Machine-learning estimates, not calculations

ML-r2SCAN+rVV10 run on OsAs2 (101) on PrOI (001) finished: ideal work of separation (W_sep) = 0.3 J m⁻²
ML-r2SCAN+rVV10 run on Co2Al9 (001) on NdMg2 (100) finished: ideal work of separation (W_sep) = 2.7 J m⁻²
ML-r2SCAN+rVV10 run on Fm-3m Co2MnSn(110) on Im-3m Ir3Ge7(110) finished: ideal work of separation (W_sep) = 2.9 J m⁻²
ML-r2SCAN+rVV10 run on Zr2InN (0001) on Y2BiO2 (101) finished: ideal work of separation (W_sep) = 2.4 J m⁻²
ML-r2SCAN+rVV10 run on Cmce Ga(001) on I-42m Cu2ZnGeS4(001) (remark: this method failed a lab check: work of separation) finished: ideal work of separation (W_sep) = 0.8 J m⁻²
ML-r2SCAN+rVV10 run on Ir(001) on OsO2(110) (rutile structure) (remark: this method has passed no lab check, and failed one on pairs that react) finished: separation work = 2.7 J m⁻²
ML-r2SCAN+rVV10 run on TiSi2 (021) [Cmcm] on CoAl (110) finished: ideal work of separation (W_sep) = 3.1 J m⁻²
ML-r2SCAN+rVV10 run on NbFeSb (110) on KBiS2 (10-14) finished: ideal work of separation (W_sep) = 1.3 J m⁻²
ML-r2SCAN+rVV10 run on Ag (111) on Li2Se (111) (remark: this method failed a lab check: work of separation) finished: ideal work of separation (W_sep) = 0.6 J m⁻²
ML-r2SCAN+rVV10 run on SrTl (110) on PrCd (110) finished: ideal work of separation (W_sep) = 1.7 J m⁻²
ML-r2SCAN+rVV10 run on C2/m MgV2O6(10-1) on P42/mnm ZnF2(110) finished: ideal work of separation (W_sep) = 0.7 J m⁻²
ML-r2SCAN+rVV10 run on YP (100) on ScPdSb (100) (remark: this method failed a lab check: work of separation) finished: ideal work of separation (W_sep) = 1.2 J m⁻²
ML-r2SCAN+rVV10 run on Ca3SnO (110) on HgCdTe2 (100) [zincblende (110)] finished: ideal work of separation (W_sep) = 1.5 J m⁻²
ML-r2SCAN+rVV10 run on TiS2 (0001) on LaP (100) finished: ideal work of separation (W_sep) = 0.9 J m⁻²
ML-r2SCAN+rVV10 run on FeAs2 (010) on ZnAl2Se4 (100) finished: ideal work of separation (W_sep) = 0.4 J m⁻²
ML-r2SCAN+rVV10 run on CoSn2 (110) on Nb5N6 (0001) finished: ideal work of separation (W_sep) = 2.6 J m⁻²
ML-r2SCAN+rVV10 run on ZnTe (110) on MnO (100) finished: ideal work of separation (W_sep) = 0.4 J m⁻²
ML-r2SCAN+rVV10 run on Hf2S (10-12) on InSb (100) (remark: this method failed a lab check: work of separation) finished: ideal work of separation (W_sep) = 2.4 J m⁻²
ML-r2SCAN+rVV10 run on Pm-3m MgAu(110) on I-42m Cu2CdSnTe4(001) (remark: this method failed a lab check: work of separation) finished: ideal work of separation (W_sep) = 0.8 J m⁻²
ML-r2SCAN+rVV10 run on ErMg (111) on InSb (111)A (remark: this method failed a lab check: work of separation) finished: ideal work of separation (W_sep) = 2.3 J m⁻²
ML-r2SCAN+rVV10 run on Pbam Ru5Si3(010) on P63mc GaN(10-10) (remark: this method failed a lab check: work of separation) finished: ideal work of separation (W_sep) = 2.5 J m⁻²
ML-r2SCAN+rVV10 run on GaF3 (01-12) on Au2O3 (110) finished: ideal work of separation (W_sep) = 1.2 J m⁻²
ML-r2SCAN+rVV10 run on Pd (111) in contact with V-ended aluminium diboride-type VB2 (0001) (remark: this method has passed no lab check, and failed one on pairs that react) finished: separation work = 5.3 J m⁻²
ML-r2SCAN+rVV10 run on Im-3m W(110) on P21/c Ba3As14(011) (remark: this method failed a lab check: work of separation) finished: ideal work of separation (W_sep) = 1.9 J m⁻²
ML-r2SCAN+rVV10 run on C2/m TaAs2(20-1) on P4/mbm YB4(001) finished: ideal work of separation (W_sep) = 2.4 J m⁻²
ML-r2SCAN+rVV10 run on ZrW2 (111) on Te2O5 (001) (remark: this method failed a lab check: work of separation) finished: ideal work of separation (W_sep) = 5.4 J m⁻²
ML-r2SCAN+rVV10 run on MoO3 (100) on SrMoO4 (001) finished: ideal work of separation (W_sep) = 0.5 J m⁻²
ML-r2SCAN+rVV10 run on Li (110) on CoSi (110) finished: ideal work of separation (W_sep) = 2.3 J m⁻²
ML-r2SCAN+rVV10 run on Fm-3m HoS(100) on P21212 Pd7Se4(010) finished: ideal work of separation (W_sep) = 2 J m⁻²
ML-r2SCAN+rVV10 run on TaRu (101) on Yb (110) finished: ideal work of separation (W_sep) = 2.2 J m⁻²
ML-r2SCAN+rVV10 run on P42/mnm MgF2(100) on Cmc21 Gd3GaO6(110) finished: ideal work of separation (W_sep) = 1 J m⁻²
ML-r2SCAN+rVV10 run on NdS2 (010) on YSF (10-10) finished: ideal work of separation (W_sep) = 0.7 J m⁻²